# Machine-learning estimates (not simulated directly)

ML-r²SCAN+rVV10 run on amorphous germanium-silicon-selenium (47 at.% Ge, 19 at.% Si and 34 at.% Se) (remark: a learned potential made the glass) finished: material density = 4.4 g/cm3
ML-r2SCAN run on molybdenum-zinc-aluminum amorphous alloy (59 at.% Mo, 28 at.% Zn and 13 at.% Al) (remark: a learned potential made the glass) finished: material density = 8.5 g/cm3
ML-r²SCAN+rVV10 run on amorphous Ge24As15Te44Se17 (remark: a learned potential made the glass) finished: material density = 5.1 g/cm3
ML-r²SCAN+rVV10 run on a-Hf17.7Sr10.7Zr8.5O63.1 (remark: a learned potential made the glass) finished: material density = 6.9 g/cm3
ML-r²SCAN+rVV10 run on amorphous Ni56Ta44 oxynitride with 26% N (remark: a learned potential made the glass) finished: material density = 7.7 g/cm3
ML-r²SCAN+rVV10 run on a-Al15.9Hf14Mg6.4Nb1.5O62.1 (remark: a learned potential made the glass) finished: material density = 6.1 g/cm3
ML-r²SCAN+rVV10 run on a-Sn25Zn8.8Ga2.9O63.2 (remark: a learned potential made the glass) finished: material density = 6.3 g/cm3
ML-r²SCAN+rVV10 run on amorphous Zr-doped Nb2O5 (16 cation % Zr) (remark: a learned potential made the glass) finished: material density = 4.4 g/cm3
ML-r²SCAN+rVV10 run on amorphous phosphorus-tellurium-selenium (26 at.% P, 36 at.% Te and 38 at.% Se) (remark: a learned potential made the glass) finished: material density = 4.5 g/cm3
ML-r²SCAN+rVV10 run on a-Nb13.6Si11.5B9.7O52.8N12.4 (remark: a learned potential made the glass) finished: material density = 3.4 g/cm3
ML-r²SCAN+rVV10 run on amorphous antimony-phosphorus-sulfur (9 at.% Sb, 6 at.% P and 85 at.% S) (remark: a learned potential made the glass) finished: material density = 2.4 g/cm3
ML-r²SCAN+rVV10 run on amorphous La-doped BaO (21 cation % La) (remark: a learned potential made the glass) finished: material density = 5.6 g/cm3